Estimates for ideal, clean interfaces

Crystal; Method; Interfacial work of separation [J m⁻²]
strontium(10-11) [P63/mmc] with a cobalt digermanide (110) [Cmce] overlayer; ML-estimated r2SCAN+rVV10; 2.2
dinickel germanide (100) [Pnma] with a molybdenum dioxide (100) [P42/mnm] overlayer; ML-estimated r2SCAN+rVV10; 1.1